Learned estimates of DFT results for materials that may not exist.

We ran ML-r2SCAN on orthorhombic Pd3Si2Au3 (Pmmm) and found that its least unscreened plasma energy over polarisations is 4.78 eV. We ran ML-r²SCAN+rVV10 on triclinic C12H14N4 (P-1) and found that its Debye temperature is 380 K.